Estimates from a network trained on simulations (not calculations).

- Ba0.5Ca0.5Sn0.5Ti0.5O3/PbTiO3 interface grown on PbHf0.25Sn0.75O3(001): an ML model of a dielectric-dependent hybrid+SOC (remark: this method failed a lab check) ΔE_v (first layer relative to the second layer) -1.4 eV
- PbHfxTi1−xO3 (x = 0.75)/BiScO3 interface grown on LaAl0.25Sc0.75O3(001): an ML model of a dielectric-dependent hybrid+SOC (remark: this method failed a lab check) ΔE_v (first layer relative to the second layer) 0.1 eV
- BiScO3/LaScxIn1−xO3 (x = 0.5) interface grown on YScO3(001): an ML model of a dielectric-dependent hybrid+SOC (remark: this method failed a lab check) ΔE_v (first layer relative to the second layer) 0.9 eV
- β-(AlxGa1−x)2O3 (x = 0.125)/β-Ga2O3 interface grown on β-Al1.25In0.5Ga0.25O3(−201): an ML model of a dielectric-dependent hybrid+SOC (remark: this method failed a lab check) ΔE_v (first layer relative to the second layer) 0.0 eV
- LaGaO3/LaScO3 interface grown on Ca0.5Pb0.5Zr0.5Hf0.5O3(001): an ML model of a dielectric-dependent hybrid+SOC (remark: this method failed a lab check) ΔE_v (first layer relative to the second layer) 0.1 eV
- β-Al1.5In0.25Ga0.25O3/β-(ScxLu1−x)2O3 (x = 0.75) interface grown on β-Ga2O3(−201): an ML model of a dielectric-dependent hybrid+SOC (remark: this method failed a lab check) ΔE_v (first layer relative to the second layer) -0.6 eV
- β-Al0.5In0.25Ga1.25O3/β-(AlxGa1−x)2O3 (x = 0.25) interface grown on β-Al1.5Ga0.5O3(−201): an ML model of a dielectric-dependent hybrid+SOC (remark: this method failed a lab check) ΔE_v (first layer relative to the second layer) 0.3 eV
- SrxPb1−xHfO3 (x = 0.5)/PbTiO3 interface grown on KSbO3(001): an ML model of a dielectric-dependent hybrid+SOC (remark: this method failed a lab check) ΔE_v (first layer relative to the second layer) -0.2 eV